{"compound": "tetragonal La2Fe4Ga3Sn", "space_group": "P-4m2", "method": "ML-r2SCAN", "reflectance (λ = 450 nm) [%]": 49}
{"compound": "trigonal BaMgZn2Ge2", "space_group": "P-3m1", "method": "ML-r2SCAN", "reflectance (λ = 450 nm) [%]": 55}
{"compound": "trigonal PtCuW", "space_group": "P-3m1", "method": "ML-r2SCAN", "reflectance (λ = 450 nm) [%]": 58}
{"compound": "orthorhombic Sc2Co2Sn", "space_group": "Immm", "method": "ML-r2SCAN", "reflectance (λ = 450 nm) [%]": 50}
{"compound": "tetragonal InGe4Sb6Rh8Au", "space_group": "P4", "method": "ML-r2SCAN", "reflectance (λ = 450 nm) [%]": 51}
{"compound": "La18Mg2Zn16Cu3", "space_group": "Cmmm", "method": "ML-r2SCAN", "reflectance (λ = 450 nm) [%]": 61}
{"compound": "orthorhombic Au2O3Ge", "space_group": "Pmc21", "method": "ML-r2SCAN", "reflectance (λ = 450 nm) [%]": 22}
{"compound": "monoclinic Ti3V9Cr8Sn4", "space_group": "Cm", "method": "ML-r2SCAN", "reflectance (λ = 450 nm) [%]": 54}
{"compound": "Ca3C18F2", "space_group": "P-62m", "method": "ML-r2SCAN+rVV10", "reflectance (λ = 450 nm) [%]": 18}
{"compound": "Pd2HfGa", "space_group": "Pmmn", "method": "ML-r2SCAN", "reflectance (λ = 450 nm) [%]": 45}
{"compound": "orthorhombic Ca2PrRh", "space_group": "Pnma", "method": "ML-r2SCAN", "reflectance (λ = 450 nm) [%]": 50}
{"compound": "orthorhombic La2Ag4In5", "space_group": "Immm", "method": "ML-r2SCAN", "reflectance (λ = 450 nm) [%]": 57}
{"compound": "tetragonal Zr2Pd2Sn", "space_group": "P4/mbm", "method": "ML-r2SCAN", "reflectance (λ = 450 nm) [%]": 54}
{"compound": "tetragonal NaPd4Si4", "space_group": "I4/m", "method": "ML-r2SCAN", "reflectance (λ = 450 nm) [%]": 50}
{"compound": "tetragonal BaRh2Zn2", "space_group": "I4/mmm", "method": "ML-r2SCAN", "reflectance (λ = 450 nm) [%]": 51}
{"compound": "orthorhombic La2AuAl3", "space_group": "Fmmm", "method": "ML-r2SCAN", "reflectance (λ = 450 nm) [%]": 48}